Estimates for ideal, clean interfaces

1. zirconium diselenide (0001)/zinc cyanamide (110) junction: ML-predicted r²SCAN+rVV10 work of separation (WoS) 0.3 J/m2
2. VTc(110)/hafnium disulfide (0001) junction: ML-predicted r²SCAN+rVV10 (remark: this method failed a lab check: work of separation) work of separation (WoS) 1.8 J/m2
3. Cmcm ScGe2(010) on Cmcm Sr3Sn2O7(100): ML-predicted r²SCAN+rVV10 (remark: this method failed a lab check: work of separation) work of separation (WoS) 1 J/m2
4. chrome carbide (100)/lithium(100) junction: ML-predicted r²SCAN+rVV10 work of separation (WoS) 2.4 J/m2
5. LiGa(100)/SrAgP(10-10) junction: ML-predicted r²SCAN+rVV10 (remark: this method failed a lab check: work of separation) work of separation (WoS) 1 J/m2
6. Bi2Al4O9(010)/AlGaAs2(100) [zincblende (110)] junction: ML-predicted r²SCAN+rVV10 work of separation (WoS) 0.8 J/m2
7. molybdenum phosphide (0001)/CoGa(110) junction: ML-predicted r²SCAN+rVV10 work of separation (WoS) 4.4 J/m2
8. Pt2Ge3(201)/niobium phosphide (001) junction: ML-predicted r²SCAN+rVV10 work of separation (WoS) 3.8 J/m2